Surrogate-model predictions for known or invented materials

compound; theory; remark; effective work function [eV]
amorphous Al₂O₃ covered by crystalline Ta₃MoN₄; ML-r²SCAN; "a learned potential made the glass; this method failed a lab check"; 5.09
amorphous HfO₂ covered by crystalline Hf₃TaC₄; ML-r²SCAN; "a learned potential made the glass; this method failed a lab check"; 4.08
crystalline Ti3Mo on amorphous HfO2 with 2 O/nm² between them; ML-r²SCAN; "a learned potential made the glass; this method failed a lab check"; 3.63
amorphous SiO₂ covered by largely disordered PtCa; ML-r²SCAN; "a learned potential made the glass; this method failed a lab check"; 3.04
amorphous ZrO₂ covered by Mg₃W, with 2 O/nm² at the interface; ML-r²SCAN; "a learned potential made the glass; this method failed a lab check"; 3.52
amorphous SiO₂ covered by Be₃Ti; ML-r²SCAN; "a learned potential made the glass; this method failed a lab check"; 3.85
amorphous Al₂O₃ covered by crystalline NbScC₂; ML-r²SCAN; "a learned potential made the glass; this method failed a lab check"; 4.19
amorphous SiO₂ covered by La₃Sn; ML-r²SCAN; "a learned potential made the glass; this method failed a lab check"; 3.15
amorphous ZrO₂ covered by largely disordered PbZn, with 4.5 O/nm² at the interface; ML-r²SCAN; "a learned potential made the glass; this method failed a lab check"; 4.44
amorphous ZrO₂ covered by Zr₃Ca; ML-r²SCAN; "a learned potential made the glass; this method failed a lab check"; 3.56
amorphous SiO₂ covered by crystalline Ga₃AlN₄; ML-r²SCAN; "a learned potential made the glass; this method failed a lab check"; 4.10
amorphous HfO₂ covered by crystalline AlHf; ML-r²SCAN; "a learned potential made the glass; this method failed a lab check"; 3.61